Machine-learning estimates (not first-principles results).

Compound, Symmetry, Case, Method, E_sol relative to the pure solute element [eV]
tetragonal Al, "I4/mmm, #139", ruthenium dissolved at low concentration, ML-DFT-r2SCAN, -1.8